Estimated by a model fitted to DFT

HfO2 [Pca21], Lu on Hf's site next to interstitial C by ML-HSE06 -> pair binding energy (positive means attraction) for neutral pair from neutral constituents 3.07 eV